Surrogate-model predictions for materials that may not exist (not first-principles results).

Task: estimate the ML-r²SCAN+rVV10 result for YErSc2S6 (space group P1) (remark: 4f levels left out).
Answer: predicted band gap 2.09 eV

Task: estimate the ML-r²SCAN+rVV10 result for Zn$_{7}$Ga$_{14}$Sn$_{3}$As$_{15}$ (space group C2/m).
Answer: predicted band gap 0.00 eV

Q: What does ML-r2SCAN meta-GGA give for Na3Sc(BO3)2 (space group P21/c)?
A: The predicted band gap is 4.52 eV.

Task: estimate the ML-r2SCAN meta-GGA result for Mg$_{3}$Pd$_{3}$Al (space group R-3m).
Answer: predicted band gap 0.00 eV